# Predictions of a model fitted to DFT for real and hypothetical materials (not calculations)

| crystal | space group | case | functional | remark | result |
|---|---|---|---|---|---|
| alpha-cadmium orthotellurate (012) surface | - | from the bulk band edges | ML-r2SCAN+U | - | ionization potential (IP) 7.1 eV |
| bilayer ZrSb₂Se₆ | - | - | ML-r2SCAN+rVV10 | this method failed a lab check | reversible work of separation per unit interface area 0.30 J m⁻² |
| MgLaON | #1 | - | ML-r2SCAN | - | ε(0) 25 |
| CuPd (110) on top of Ti₂N (110) | - | - | ML-r2SCAN+rVV10 | this method failed a lab check | interfacial cleavage energy 3.7 J m⁻² |